Output of a DFT surrogate for known or invented materials:

Task: estimate the ML-r2SCAN result for amorphous As5Sn8Se79S8 (remark: a learned potential made the glass).
Answer: static relative permittivity 9

Q: What does ML-r2SCAN give for amorphous Cu52Hf41Ga7 oxynitride with 64% N (remark: a learned potential made the glass)?
A: The static relative permittivity is 21.

Q: What does ML-r2SCAN give for a crystalline Hf₃MoC₄/HfO₂ gate stack, with 2 O/nm² at the interface (remark: a learned potential made the glass)?
A: The unrelaxed W_sep is 3.7 J/m^2.

Q: What does ML-r2SCAN+rVV10 with HSE06 band edges give for the P6₃mc CdS (112̄0)/Fm3̄m PbSe (100) heterointerface, coincidence cell 2?
A: The valence-band edge of CdS above that of PbSe is -1.5 eV.